Compound & Space group & Case & Theory & Remark & Charge-state transition level (0/1+) referenced to the VBM [eV] \\
\hline
NdOCl & P4/nmm, No. 129 & Nd-site Fe & ML-r²SCAN with HSE06 band edges & further charges may be stable; 4f levels left out & 1.62 \\